Surrogate-model predictions

When lead(111) (Fm-3m) covered by lanthanum hexaboride (111) (Pm-3m) is calculated with ML-predicted r2SCAN+rVV10, the work of separation is 0.91 J/m².
When aluminum phosphide (111)B (F-43m) covered by lithium arsenide (0001) (P63/mmc) is calculated with ML-predicted r2SCAN+rVV10, the work of separation is 0.64 J/m².
We ran ML-predicted r2SCAN+rVV10 on the silver(001)/hafnium oxide (111) (baddeleyite type) interface (remark: this method failed a lab check: a work of adhesion's change between two substrates) and found that its work of separation is 0.73 J/m².
We ran ML-predicted r2SCAN+rVV10 on LaPb3(100) (Pm-3m) covered by sodium(110) (Im-3m) and found that its work of separation is 1.04 J/m².
When Ni5Ge3(110) (C2) covered by platinum diselenide (0001) (P-3m1) is calculated with ML-predicted r2SCAN+rVV10, the work of separation is 1.36 J/m².
When the niobium(110)/molybdenum disilicide-structured molybdenum disilicide (101) interface is calculated with ML-predicted r2SCAN+rVV10 (remark: this method has passed no lab check, and failed one on pairs that react), the work of separation is 4.2 J/m².
We ran ML-predicted r2SCAN+rVV10 on BaMg2As2(10-11) (P-3m1) covered by SrMg2N2(10-11) (P-3m1) and found that its work of separation is 0.91 J/m².
When barium oxide (100) (Fm-3m) covered by Ti3InN(100) (Pm-3m) is calculated with ML-predicted r2SCAN+rVV10 (remark: this method failed a lab check: work of separation), the work of separation is 1.49 J/m².
We ran ML-predicted r2SCAN+rVV10 on CoGa(110) (Pm-3m) covered by gallium(111) (Cmce) and found that its work of separation is 2.26 J/m².
When HfSiS(001) (P4/nmm) covered by Nb5Se4(110) (I4/m) is calculated with ML-predicted r2SCAN+rVV10, the work of separation is 0.75 J/m².
We ran ML-predicted r2SCAN+rVV10 on ThCu2P2(0001) (P-3m1) covered by hafnium ditelluride (0001) (P-3m1) (remark: this method failed a lab check: work of separation) and found that its work of separation is 0.85 J/m².
We ran ML-predicted r2SCAN+rVV10 on AlInAs2(112) (P-4m2) [zincblende (110)] covered by Ca3SnO(110) (Pm-3m) and found that its work of separation is 1.03 J/m².
When CsS(011) (Immm) covered by molybdenum dioxide (101) (P42/mnm) is calculated with ML-predicted r2SCAN+rVV10 (remark: this method failed a lab check: work of separation), the work of separation is 0.5 J/m².
We ran ML-predicted r2SCAN+rVV10 on P4/mbm Nb3Si2(110) on P4/mcc TaTe4(100) and found that its work of separation is 1.98 J/m².
We ran ML-predicted r2SCAN+rVV10 on Fm-3m KI(100) on R-3m CaCN2(01-12) and found that its work of separation is 0.26 J/m².
When P4/mmm MnAl(001) on Pm-3m NiAl(110) is calculated with ML-predicted r2SCAN+rVV10, the work of separation is 3.51 J/m².
When copper germanide (100) (Pmmn) covered by ErMg(110) (Pm-3m) is calculated with ML-predicted r2SCAN+rVV10, the work of separation is 2.66 J/m².
We ran ML-predicted r2SCAN+rVV10 on F-43m NbFeSb(110) on Fm-3m BaF2(110) and found that its work of separation is 0.97 J/m².
When sodium(100) (Im-3m) covered by YAg(100) (Pm-3m) is calculated with ML-predicted r2SCAN+rVV10, the work of separation is 1.14 J/m².
We ran ML-predicted r2SCAN+rVV10 on bismuth ruthenate (111) (Fd-3m) covered by molybdenum dioxide (100) (P42/mnm) and found that its work of separation is 1.06 J/m².
We ran ML-predicted r2SCAN+rVV10 on ScPd3(110) (Pm-3m) covered by Pt2Te3(0001) (R-3m) and found that its work of separation is 1.73 J/m².
We ran ML-predicted r2SCAN+rVV10 on Ba5Ta4O15(0001) (P-3m1) covered by rhodium monotelluride (10-10) (P63/mmc) (remark: this method failed a lab check: work of separation) and found that its work of separation is 0.32 J/m².
We ran ML-predicted r2SCAN+rVV10 on P63/mmc Ti3SiC2(0001) on Fm-3m GeTe(100) (remark: this method failed a lab check: work of separation) and found that its work of separation is 3.26 J/m².
When cobalt disilicide (110) (Fm-3m) covered by LaPt2(110) (Fd-3m) is calculated with ML-predicted r2SCAN+rVV10, the work of separation is 3.25 J/m².
When the aluminum(111)/pseudobrookite-structured tantalum(V) nitride (011) interface is calculated with ML-predicted r2SCAN+rVV10 (remark: this method failed its lab check), the work of separation is 1.27 J/m².
When Co2FeAl(111) (Fm-3m) covered by Ru2Si(001) (Pnma) is calculated with ML-predicted r2SCAN+rVV10, the work of separation is 4.19 J/m².
We ran ML-predicted r2SCAN+rVV10 on BaCu2O2(001) (I41/amd) covered by ScPd3(110) (Pm-3m) (remark: this method failed a lab check: work of separation) and found that its work of separation is 2.41 J/m².
We ran ML-predicted r2SCAN+rVV10 on 4H silicon carbide (10-10) covered by Mg3Nb6O11(0001) (P-3m1) and found that its work of separation is 2.24 J/m².
When Pmn21 Ag3PS4(010) on I-42d CuGaSe2(101) is calculated with ML-predicted r2SCAN+rVV10, the work of separation is 0.36 J/m².
We ran ML-predicted r2SCAN+rVV10 on neodymium disulfide (100) (P21/c) covered by Cs2Se3(010) (Cmc21) and found that its work of separation is 0.45 J/m².
When copper scandium oxide (10-10) (P63/mmc) covered by indium(101) (I4/mmm) is calculated with ML-predicted r2SCAN+rVV10 (remark: this method failed a lab check: work of separation), the work of separation is 0.64 J/m².
When Pnma NiSi(111) on Pnma BiCuS2(001) is calculated with ML-predicted r2SCAN+rVV10 (remark: this method failed a lab check: work of separation), the work of separation is 1.69 J/m².